At the ML-r²SCAN with HSE06 band edges level, Se on O's site in InPO4 (Cmcm) (in the growth that favours it most) (remark: further charges may be stable) shows a defect formation enthalpy with the Fermi energy at midgap of 1.39 eV.

At the ML-r²SCAN level, a (11-1)-oriented Ta3Ti6Fe4O24 surface (C2/m, No. 12) shows a surface energy of 0.99 J/m^2.

According to ML-r²SCAN, a film of MoP on 6H-SiC(0001) has an interfacial energy of 1.76 J/m^2.

According to ML-r²SCAN, W3Ta on an amorphous SiO2 substrate (remark: a learned potential made the glass; this method failed a lab check) has a Φ_m,eff of 4.11 eV.

According to ML-r²SCAN+rVV10, C11H9BrN4S (Pc) has a m_h of 7.2 m_e.

At the ML-r²SCAN with HSE06 band edges level, N on Se's site in CuGaSeS (I212121) (remark: further charges may be stable) shows a transition level ε(0/-) measured from the VBM of 0.16 eV.

At the ML-r²SCAN level, a-Nb-Zr-Si-O (cation ratio Nb:Zr:Si = 71:15:14) (remark: a learned potential made the glass) shows an ε_s of 18.8.

At the ML-HSE level, Ba4Mo3O10 (I4/mmm, No. 139) shows a high-frequency dielectric constant of 5.93.

At the ML-r²SCAN level, NiIr3Si2 (C2/m, No. 12) shows a B_0 of 268 GPa.

According to ML-DD-RSH-CAM, F_O in tantalum pentoxide (C2/c, No. 15) (remark: further charges may be stable) has a transition level ε(+/0) measured from the VBM of 5.06 eV.

According to ML-r²SCAN+rVV10, C10H9F3N2O (P-1, No. 2) has an electron band mass of 6.0 m_e.

According to ML-r²SCAN+rVV10 with HSE06 band edges, Fm-3m SnTe(111) on Pm-3m BaSnO3(100) has a valence band offset E_v(film) − E_v(substrate) of 3.08 eV.

At the ML-r²SCAN with HSE06's shift level, a-Ge-Si-La-O (cation ratio Ge:Si:La = 45:38:17) (remark: a learned potential made the glass; this method failed a lab check) shows an estimated Tauc-plot optical bandgap of 5.51 eV.

At the ML model of a dielectric-dependent hybrid with spin–orbit coupling level, LaScO3/Ca0.5Pb0.5SnO3 on CaZr0.75Ti0.25O3(001) (remark: this method failed a lab check) shows a conduction band offset E_c(second layer) − E_c(first layer) of -2.14 eV.

According to ML-r²SCAN, a (001)-oriented Co5Ni4Rh surface (P1, No. 1) has an E_vac − E_F of 4.78 eV.

At the ML-HSE level, SbTe2 (Immm, No. 71) shows an estimated band gap E_g of 0.00 eV.